crystal; space group; theory; remark; result
TmGa3(GdO3)4; R32; ML-DFT (r2SCAN); -; ε(0) 25
crystalline Ta3Ru on amorphous Al2O3; -; ML-DFT (r2SCAN); a learned potential made the glass; unrelaxed Wad 3.1 J/m^2
NaSrBi2O6; P-3; ML-DFT (r2SCAN); -; predicted VBM–CBM gap 0.0 eV
In0.0625Al0.9375As/Al0.875Ga0.125As0.8125P0.1875 on GaAs(001); -; ML-HSE06 + SOC; this method failed a lab check; CBO (Al0.875Ga0.125As0.8125P0.1875 relative to In0.0625Al0.9375As) -0.1 eV